Surrogate-model predictions for materials that may not exist (not simulated directly):

When InGaAs2 with an yttrium oxide overlayer is calculated with ML-r²SCAN with hybrid band edges (remark: a learned potential made the glass; this method failed a lab check), the electron barrier height is 2.47 eV.